| crystal | symmetry | system | theory | ΔEf [eV] |
|---|---|---|---|---|
| tungsten molybdenum oxide (W3MoO8) | P-6m2, no. 187 | neutral W monovacancy, W-rich | ML-r²SCAN+rVV10 | 2.93 |